formula; space group; method; average elastic wave velocity v_m [km s⁻¹]
Hf(AlF4)F; C2/c; ML-r²SCAN+U; 3.02
HfMgCu2In2; P-6m2; ML-r2SCAN meta-GGA; 2.63
AmV3O7; Pnma; ML-r²SCAN+U; 3.48
Pb2Pd(SeO3)2Cl2; P21/c; ML-r2SCAN meta-GGA; 1.78
ScFeSi2GeRh5; Pmc21; ML-r2SCAN meta-GGA; 3.39
ZrRh4Au8; I4/mmm; ML-r2SCAN meta-GGA; 2.00
RhSi4O8N2Br; P21/m; ML-r²SCAN+rVV10; 3.19
PtRuAu; C2/m; ML-r2SCAN meta-GGA; 2.22
CoPt3Si8; Pm-3m; ML-r2SCAN meta-GGA; 2.45
Ca2Pd6Be; Fm-3m; ML-r2SCAN meta-GGA; 2.31
DySbO3; Pnma; ML-r2SCAN meta-GGA; 2.97
C6H8BKBr4; Cmc21; ML-r²SCAN+rVV10; 1.53
Ca2TcGa; R3m; ML-r²SCAN+rVV10; 2.18
NbNiMnIr; Pmmm; ML-r2SCAN meta-GGA; 3.16
LaCu3Si2; C2/m; ML-r2SCAN meta-GGA; 3.29
ScMgPdIn; F-43m; ML-r2SCAN meta-GGA; 2.56